Machine-learning estimates for known or invented materials:

SrFeCrW (space group F-43m) was studied in ML-DFT (r2SCAN), where its degree of spin polarization of the current equals -7 %.
Within ML-DFT (r2SCAN), ScZnNi10 (space group Pmmm) is found to have a degree of spin polarization of the current of 23 %.
Ru4Zr3Sc (space group Pmmm) was studied in ML-DFT (r2SCAN), where its degree of spin polarization of the current equals 1 %.
Ac8IrN4O6 (space group I-42m) was studied in ML-DFT (r2SCAN), where its degree of spin polarization of the current equals -58 %.
Fe8Nb3Ge (space group R3m) was studied in ML-DFT (r2SCAN), where its degree of spin polarization of the current equals -6 %.
Within ML-r²SCAN+rVV10, La5Ge2Bi3Ir3Se5 (space group Cmce) is found to have a degree of spin polarization of the current of -4 %.
W2Rh5Co5Ti8 (space group P4/nmm) was studied in ML-DFT (r2SCAN), where its degree of spin polarization of the current equals 8 %.
Within ML-DFT (r2SCAN), ScZrCoCu (space group F-43m) is found to have a degree of spin polarization of the current of 32 %.
ScHfCoGe2 (space group C2/m) was studied in ML-DFT (r2SCAN), where its degree of spin polarization of the current equals 15 %.
Within ML-DFT (r2SCAN), La15Sn9Ge6Ir5 (space group P1) is found to have a degree of spin polarization of the current of 7 %.
Within ML-DFT (r2SCAN), AgNiMnS4 (space group Imma) is found to have a degree of spin polarization of the current of 89 %.
In2AgIrBa (space group P4/mmm) was studied in ML-r²SCAN+rVV10, where its degree of spin polarization of the current equals 18 %.
Within ML-DFT (r2SCAN), Fe5Nb6Cu (space group P31m) is found to have a degree of spin polarization of the current of 3 %.
Mn3Ti2Si4 (space group Cmce) was studied in ML-DFT (r2SCAN), where its degree of spin polarization of the current equals 1 %.
Within ML-DFT (r2SCAN), NiPSe (space group P213) is found to have a degree of spin polarization of the current of 12 %.
Cu3Zr4Se8 (space group R3m) was studied in ML-DFT (r2SCAN), where its degree of spin polarization of the current equals 7 %.
Mo3Ta3MgLaSr4 (space group P4/mmm) was studied in ML-DFT (r2SCAN), where its degree of spin polarization of the current equals -1 %.
InGaV4N2 (space group P-6m2) was studied in ML-DFT (r2SCAN), where its degree of spin polarization of the current equals -4 %.
RuCdCuMn (space group F-43m) was studied in ML-DFT (r2SCAN), where its degree of spin polarization of the current equals 18 %.
Within ML-DFT (r2SCAN), Ir5Pd7 (space group P2) is found to have a degree of spin polarization of the current of 1 %.
Within ML-DFT (r2SCAN), U2Zr5N5 (space group Immm) is found to have a degree of spin polarization of the current of -17 %.
Within ML-DFT (r2SCAN), NiSb2Te2IrPd7Au8 (space group I4mm) is found to have a degree of spin polarization of the current of 12 %.
Rh2PtSn2Cu3La8 (space group P2_1/m) was studied in ML-DFT (r2SCAN), where its degree of spin polarization of the current equals 0 %.
AlNi2Mg2 (space group C2/c) was studied in ML-DFT (r2SCAN), where its degree of spin polarization of the current equals 22 %.